Estimates from a network trained on simulations for known or invented materials (not simulated directly)

[ML-r2SCAN] amorphous Y76Al24 oxynitride with 36% N (remark: a learned potential made the glass): estimated E_gap (incl. tail states) = 2.71 eV
[ML-r2SCAN] a-CoNiB (atomic ratio Co:Ni:B = 45:32:23) (remark: a learned potential made the glass; the modulus is about 15% above a fully relaxed glass's): tensile modulus = 163 GPa
[ML-r2SCAN] LiTi₂(VO₄)₃ in R3̄c: estimated band-gap energy = 2.64 eV
[ML-r2SCAN+rVV10] Rb2Ga2As2S9 in Pmn21: hole mass = 2.85 m₀
[ML-r2SCAN+rVV10] AgPtSe₂ in P3̄: E_form = -0.24 eV atom⁻¹
[ML-r2SCAN] Ca₂GaSnN₃ in P2₁/m: bulk modulus B = 85 GPa
[ML-r2SCAN+rVV10] melt-quenched amorphous Sn–Zr–Al–O (15.7 at.% Sn, 10.1 at.% Zr, 9.1 at.% Al and 65.2 at.% O) (remark: a learned potential made the glass): mass per unit volume = 5.55 g/cc
[ML-HSE06] C₉H₁₄N₄ZnS₄ in P1̄: estimated band-gap energy = 4.40 eV
[ML-r2SCAN] Lu₃Zn₂Ni₂Pt in Pm3̄m: bulk modulus B = 110 GPa
[ML-r2SCAN] PtGe/O-terminated diamond(110): areal energy density of the interface = 1.44 J/m^2
[ML-r2SCAN] AgCu₂Pt₃ in Cmmm, neutral vacancy on the Ag sublattice (V(Ag)), Ag-rich: formation energy = 1.05 eV
[ML-r2SCAN] Ba₂Bi₂O₅ in C2/m, at 300 K: lattice thermal conductivity without isotope scattering = 1.66 W/m-K